# Predictions of a model fitted to DFT for known or invented materials

ML-DFT-r2SCAN predicts that RaGeO3 (R-3m) has a static k value of 20.6.
ML-DFT-r2SCAN gives the Zr3Ir/CdTe(001) interface an interface energy per unit area of -0.07 J/m^2.
ML-r2SCAN and r2SCAN+rVV10 predicts that Nb2Ga10As6Se11 (Pm) has a high-frequency dielectric constant ε∞ of 8.9.
ML-r2SCAN+rVV10 predicts that a Nb2CS2 contact to ML PdS2 has an energy per unit area to separate the interface into unrelaxed slabs of 0.30 J/m^2.
ML-r2SCAN+rVV10 gives PdBiSe2 (I-42d) a rigidity modulus of 8.2 GPa.
ML-r2SCAN+rVV10 predicts that Ta(110) on a B-terminated Ta2B(001) substrate (remark: this method failed a lab check) has a work of separation of 5.52 J/m^2.
ML-DFT-HSE06 predicts that La3WN5 (I4/mcm) has a high-frequency dielectric constant ε∞ of 7.51.
ML-r2SCAN+rVV10 with HSE06 band edges predicts that a Cu3Au(111) contact to ML MoS2 (remark: this method failed a lab check) has an electron barrier height of 0.50 eV.